Estimates for ideal, clean interfaces

Compound  Method  Remark  Result
YSi(010)/Ti2AlN(10-10) stack  estimated r²SCAN+rVV10  -  work of separation per unit area 1.3 J m-2
Al(001) on CeO2(111) (fluorite structure)  estimated r²SCAN+rVV10  this method failed a lab check: a work of adhesion's change between two substrates  interface separation energy 1.8 J m-2
Bi2Ru2O7(111)/Pt3Te4(0001) stack  estimated r²SCAN+rVV10  -  work of separation per unit area 0.6 J m-2
Sc3InN(110)/AgGaTe2(110) stack  estimated r²SCAN+rVV10  this method failed a lab check: work of separation  work of separation per unit area 2.2 J m-2